1. InGaN$_{2}$(110) (Pmc2$_{1}$) [wurtzite (10-10)]/Rb$_{2}$S$_{3}$(110) (Cmc2$_{1}$) heterostructure: ML-r2SCAN+rVV10 with HSE06 band edges band offset VBM(film) − VBM(substrate) -0.41 eV
2. Ag$_{2}$TmZn$_{7}$ [P6$_{3}$/mmc, #194]: ML-r2SCAN meta-GGA formation enthalpy -0.18 eV per atom
3. GaNi$_{2}$Ti$_{2}$(110) slab [P4$_{2}$/mnm, #136]: ML-BEEF-vdW, on RPBE's structures H adsorption energy (BEEF-vdW) -0.77 eV
4. HfMnMo$_{6}$ [Amm2, #38]: ML-r2SCAN meta-GGA G 93 GPa
5. Si(001) covered by NbPtSi: ML-r2SCAN meta-GGA interface energy 1.13 J m⁻²
6. monolayer GeSe on NiAl(110): ML-r2SCAN+rVV10 rigid work of separation 1.50 J m⁻²
7. Sr3InCuO6 [P2/c]: ML-r2SCAN+U and PBEsol+U electronic contribution to the dielectric constant 5.76
8. GaAl3N4 [P63mc], interstitial H: an ML model of the study of a defect (r2SCAN, against HSE06's band edges, with one trapped carrier's self-interaction removed) (remark: further charges may be stable) ΔH$_{f}$ of the defect at E$_{F}$ = E$_{VBM}$ + E$_{g}$/2 in its most favorable growth limit 2.35 eV
9. As$_{2}$Ba$_{2}$O$_{10}$U(111) slab [P$\bar{1}$, #2], from the bulk band edges: ML-HSE06 hybrid DFT IP 8.29 eV
10. ZrMo7S16 [R3m]: ML-HSE06+D3 estimated VBM–CBM gap 0.54 eV
11. MgO$_{4}$PtZn [Imma, #74]: ML-r2SCAN meta-GGA (remark: without LO-TO splitting) highest-frequency Γ mode without LO–TO splitting 652 cm⁻¹
12. Fe$_{2}$GaTi(331) slab [Fm$\bar{3}$m, #225]: ML-r2SCAN meta-GGA WF 4.01 eV
13. PtMg on an Al$_{2}$O$_{3}$ substrate: ML-r2SCAN meta-GGA (remark: a learned potential made the glass; this method failed a lab check) Φ$_{m}$,eff 3.72 eV
14. LiP$_{3}$ [P$\bar{1}$, #2]: ML-r2SCAN meta-GGA hole effective mass 0.82 m0
15. monolayer SnO on Re(10-10): ML-r2SCAN+rVV10 rigid work of separation 1.93 J m⁻²
16. Cr2FeNi9 [P4/mmm]: ML-r2SCAN, quasi-harmonic to first order direction-averaged linear expansion coefficient α$_{L}$(300 K) computed with the r2SCAN functional 10.8 ×10⁻⁶ K⁻¹
17. AuNb on amorphous ZrO2: ML-r2SCAN meta-GGA (remark: a learned potential made the glass) unrelaxed work of adhesion 1.60 J m⁻²
18. HfP$_{4}$SiY$_{2}$ [P2/m, #10]: ML-r2SCAN meta-GGA formation enthalpy -1.20 eV per atom
19. crystalline Ta$_{3}$MoC$_{4}$ on an Al$_{2}$O$_{3}$ substrate, interfacial oxygen 4.5 nm⁻²: ML-r2SCAN meta-GGA (remark: a learned potential made the glass) unrelaxed work of adhesion 2.42 J m⁻²
20. ordered GeTe$_{0.5}$Se$_{0.5}$ [Pmc2$_{1}$, #26], antisite selenium on the tellurium sublattice (SeTe), in the growth environment that most promotes this defect: ML-r2SCAN+rVV10 with HSE06 band edges (remark: further charges may be stable) ΔH$_{f}$ (E$_{F}$ = E$_{VBM}$ + E$_{g}$/2) 0.05 eV
21. V3Ir on Cd2SeTe(110): ML-r2SCAN meta-GGA interface energy 1.51 J m⁻²
22. double perovskite O$_{6}$ScSr$_{2}$Ta [P2$_{1}$/c, #14]: ML-r2SCANh total (electronic + ionic) dielectric constant 30.8
23. a-Si$_{20.9}$La$_{16.6}$Ti$_{2}$O$_{40.6}$N$_{20}$: ML-HSE06 hybrid DFT (remark: a learned potential made the glass) estimated electronic band gap taking tail states into account 3.82 eV
24. Y-ended YB$_{2}$(0001)/Ru(0001) interface: ML-r2SCAN+rVV10 (remark: this method failed a lab check) reversible work per unit area to separate the interface into two free surfaces 3.97 J m⁻²